ML estimates for known or invented materials (not simulated directly)

formula; space group; functional; remark; result
film of PdTe (0001) (P63/mmc) on GaN (10-10) (P63mc); -; ML-r2SCAN+rVV10 with HSE06 band edges; this method failed a lab check; hole barrier 1.73 eV
CuZnGaS3; P42/nmc, No. 137; ML-r2SCAN meta-GGA; -; volume 19.1 Å³ per atom